OPt4Ag (No. 47) / ML-DFT (r2SCAN) (remark: probably metallic, and in good metals electrons carry most of the heat) / minimum lattice thermal conductivity 0.696 W/(m K)
LaMo3AuB (P6/mmm) / ML-DFT (r2SCAN) (remark: probably metallic, and in good metals electrons carry most of the heat) / minimum lattice thermal conductivity 0.803 W/(m K)
BaCu6Rh2 (No. 123) / ML-DFT (r2SCAN) (remark: probably metallic, and in good metals electrons carry most of the heat) / minimum lattice thermal conductivity 0.729 W/(m K)
Ba5Ho2Hg4Bi6O21 (No. 87) / ML-r2SCAN+U / minimum lattice thermal conductivity 0.658 W/(m K)
BiPt2InO6 (No. 146) / ML-r2SCAN+U / minimum lattice thermal conductivity 0.87 W/(m K)
RaSn(AsO4)2 (No. 147) / ML-DFT (r2SCAN) / minimum lattice thermal conductivity 0.783 W/(m K)
TiNi3 (No. 221) / ML-DFT (r2SCAN) (remark: probably metallic, and in good metals electrons carry most of the heat) / minimum lattice thermal conductivity 1.53 W/(m K)
ZnPtSeO6 (No. 163) / ML-DFT (r2SCAN) / minimum lattice thermal conductivity 1.38 W/(m K)
Sm2InGa2 (No. 127) / ML-DFT (r2SCAN) (remark: probably metallic, and in good metals electrons carry most of the heat) / minimum lattice thermal conductivity 0.591 W/(m K)
Hf3Ta2Al3Fe9Mo3 (No. 156) / ML-DFT (r2SCAN) (remark: probably metallic, and in good metals electrons carry most of the heat) / minimum lattice thermal conductivity 1.08 W/(m K)
ScCr2F8 (C2/m) / ML-DFT (r2SCAN) / minimum lattice thermal conductivity 1.17 W/(m K)
Sr6InAg6Bi8Sb3 (No. 99) / ML-r2SCAN+rVV10 (remark: probably metallic, and in good metals electrons carry most of the heat) / minimum lattice thermal conductivity 0.376 W/(m K)
LiB32N32 (P-3m1) / ML-r2SCAN+rVV10 (remark: probably metallic, and in good metals electrons carry most of the heat) / minimum lattice thermal conductivity 2.83 W/(m K)
Te3SO8 (No. 2) / ML-r2SCAN+rVV10 / minimum lattice thermal conductivity 0.700 W/(m K)
Nb4V2Si5 (No. 72) / ML-DFT (r2SCAN) (remark: probably metallic, and in good metals electrons carry most of the heat) / minimum lattice thermal conductivity 1.55 W/(m K)
ZnPtBi2 (No. 164) / ML-DFT (r2SCAN) (remark: probably metallic, and in good metals electrons carry most of the heat) / minimum lattice thermal conductivity 0.391 W/(m K)
Zn2B3CrO8 (No. 166) / ML-r2SCAN+U / minimum lattice thermal conductivity 2.26 W/(m K)
VAg3Pt4 (No. 12) / ML-DFT (r2SCAN) (remark: probably metallic, and in good metals electrons carry most of the heat) / minimum lattice thermal conductivity 0.709 W/(m K)
ZrIrAl4Ge2 (No. 166) / ML-DFT (r2SCAN) (remark: probably metallic, and in good metals electrons carry most of the heat) / minimum lattice thermal conductivity 0.97 W/(m K)
bismuth monoselenide (No. 12) / ML-DFT (r2SCAN) (remark: probably metallic, and in good metals electrons carry most of the heat) / minimum lattice thermal conductivity 0.267 W/(m K)
KBe2MoF8 (No. 148) / ML-r2SCAN+U+rVV10 / minimum lattice thermal conductivity 0.86 W/(m K)
MgZrTe3 (Pn-3) / ML-r2SCAN+rVV10 / minimum lattice thermal conductivity 0.450 W/(m K)
BaW2(P2O7)2 (No. 1) / ML-r2SCAN+U / minimum lattice thermal conductivity 0.96 W/(m K)
Cr5Zn3Co (P63/mcm) / ML-DFT (r2SCAN) (remark: probably metallic, and in good metals electrons carry most of the heat) / minimum lattice thermal conductivity 1.15 W/(m K)
La2RhIr3Sn4 (No. 115) / ML-DFT (r2SCAN) (remark: probably metallic, and in good metals electrons carry most of the heat) / minimum lattice thermal conductivity 0.540 W/(m K)
YPd2Ga (No. 123) / ML-DFT (r2SCAN) (remark: probably metallic, and in good metals electrons carry most of the heat) / minimum lattice thermal conductivity 0.653 W/(m K)
sodium antimonate (No. 8) / ML-DFT (r2SCAN) / minimum lattice thermal conductivity 1.26 W/(m K)
Y3Ru4Sn (No. 166) / ML-DFT (r2SCAN) (remark: probably metallic, and in good metals electrons carry most of the heat) / minimum lattice thermal conductivity 0.801 W/(m K)
HfPd2 (No. 71) / ML-DFT (r2SCAN) (remark: probably metallic, and in good metals electrons carry most of the heat) / minimum lattice thermal conductivity 0.702 W/(m K)
SrPt6Ga4 (No. 187) / ML-DFT (r2SCAN) (remark: probably metallic, and in good metals electrons carry most of the heat) / minimum lattice thermal conductivity 0.672 W/(m K)
HfTaONSe2 (P21) / ML-r2SCAN+rVV10 / minimum lattice thermal conductivity 0.825 W/(m K)
Sc4GeBiSe2 (P2/m) / ML-r2SCAN+rVV10 (remark: probably metallic, and in good metals electrons carry most of the heat) / minimum lattice thermal conductivity 0.759 W/(m K)